Surrogate-model predictions

estimated r2SCAN+rVV10 run on cubic ZnTe(110) covered by cubic C(110) finished: interfacial work of separation = 1.61 J/m^2
estimated r2SCAN+rVV10 run on I41/amd WB(001) on P3121 BeF2(10-11) (remark: this method failed a lab check: work of separation) finished: interfacial work of separation = 0.8 J/m^2
estimated r2SCAN+rVV10 run on orthorhombic Sr3GeO(010) covered by cubic Po(100) (remark: this method failed a lab check: work of separation) finished: interfacial work of separation = 0.99 J/m^2
estimated r2SCAN+rVV10 run on P21/c MoO2(10-1) on I4/mmm NbPd3(101) finished: interfacial work of separation = 3.06 J/m^2
estimated r2SCAN+rVV10 run on cubic KMgH3(110) covered by TaN(10-11) (P-62m) (remark: this method failed a lab check: work of separation) finished: interfacial work of separation = 1.73 J/m^2
estimated r2SCAN+rVV10 run on Pnma Ni3B(010) on P6/mmm AlB2(10-11) finished: interfacial work of separation = 4.84 J/m^2
estimated r2SCAN+rVV10 run on hexagonal Tm(10-10) covered by hexagonal Tc(10-10) finished: interfacial work of separation = 3.93 J/m^2
estimated r2SCAN+rVV10 run on rhombohedral RbHoO2(0001) covered by hexagonal NaO(0001) finished: interfacial work of separation = 0.32 J/m^2
estimated r2SCAN+rVV10 run on Cd(0001)–antifluorite-structured Li2O(110) interface (remark: this method failed a lab check: a work of adhesion's change between two substrates) finished: interfacial work of separation = 0.74 J/m^2
estimated r2SCAN+rVV10 run on trigonal Ag2BaS2(0001) covered by orthorhombic Pd3Te2(021) (remark: this method failed a lab check: work of separation) finished: interfacial work of separation = 1.02 J/m^2
estimated r2SCAN+rVV10 run on V(110)–rutile-structured MgF2(101) interface (remark: this method failed a lab check: a work of adhesion's change between two substrates) finished: interfacial work of separation = 0.94 J/m^2
estimated r2SCAN+rVV10 run on Ca(111)–Sn-ended orthorhombic perovskite-structured CaSnO3(010) interface (remark: this method failed a lab check: a work of adhesion's change between two substrates) finished: interfacial work of separation = 3.3 J/m^2
estimated r2SCAN+rVV10 run on cubic Th(111) covered by cubic Pt(111) finished: interfacial work of separation = 5.01 J/m^2
estimated r2SCAN+rVV10 run on tetragonal Ni3P(100) covered by orthorhombic Cu2SnTe3(010) finished: interfacial work of separation = 1.63 J/m^2
estimated r2SCAN+rVV10 run on hexagonal NbAu2(10-10) covered by trigonal Sb2Te(0001) finished: interfacial work of separation = 2.14 J/m^2
estimated r2SCAN+rVV10 run on orthorhombic TaB(010) covered by rhombohedral MoB2(10-14) finished: interfacial work of separation = 4.58 J/m^2
estimated r2SCAN+rVV10 run on hexagonal Li3P(0001) covered by cubic FeRh(110) (remark: this method failed a lab check: work of separation) finished: interfacial work of separation = 1.24 J/m^2
estimated r2SCAN+rVV10 run on W(110) (Im-3m) covered by rhombohedral NiS(11-20) finished: interfacial work of separation = 3.58 J/m^2
estimated r2SCAN+rVV10 run on hexagonal Hf3Al3C5(0001) covered by orthorhombic Cu3Al(100) finished: interfacial work of separation = 3.02 J/m^2
estimated r2SCAN+rVV10 run on cubic ScAuSn(110) covered by cubic RbCl(110) finished: interfacial work of separation = 0.79 J/m^2
estimated r2SCAN+rVV10 run on W(111) (Pm-3n) covered by cubic Co2MnAl(111) finished: interfacial work of separation = 6.29 J/m^2
estimated r2SCAN+rVV10 run on cubic Nb(110) covered by rhombohedral Ni3C(01-12) finished: interfacial work of separation = 4.49 J/m^2
estimated r2SCAN+rVV10 run on orthorhombic ZrSi2(010) covered by hexagonal HfB2(0001) finished: interfacial work of separation = 5.54 J/m^2
estimated r2SCAN+rVV10 run on P6/mmm LaGa2(10-12) on P-6m2 TaN(10-10) finished: interfacial work of separation = 1.72 J/m^2
estimated r2SCAN+rVV10 run on cubic CuI(100) covered by cubic NbFeSb(110) finished: interfacial work of separation = 0.89 J/m^2
estimated r2SCAN+rVV10 run on P63/mmc Pt2B(10-10) on Pnma Ni2Si(001) finished: interfacial work of separation = 3.46 J/m^2
estimated r2SCAN+rVV10 run on cubic HfMo2(100) covered by tetragonal NbIr(100) finished: interfacial work of separation = 5.63 J/m^2
estimated r2SCAN+rVV10 run on rhombohedral CaCO3(0001) covered by cubic NdB6(111) (remark: this method failed a lab check: work of separation) finished: interfacial work of separation = 0.69 J/m^2
estimated r2SCAN+rVV10 run on R-3m Sb(0001) on Im-3m Ta(100) finished: interfacial work of separation = 2.63 J/m^2
estimated r2SCAN+rVV10 run on monoclinic Ba3P14(010) covered by orthorhombic VB(010) (remark: this method failed a lab check: work of separation) finished: interfacial work of separation = 2.12 J/m^2
estimated r2SCAN+rVV10 run on Pm-3m ScPd3(111) on F-43m BP(111)B (remark: this method failed a lab check: work of separation) finished: interfacial work of separation = 2.57 J/m^2
estimated r2SCAN+rVV10 run on orthorhombic CaAg(001) covered by cubic Cu(100) finished: interfacial work of separation = 2.22 J/m^2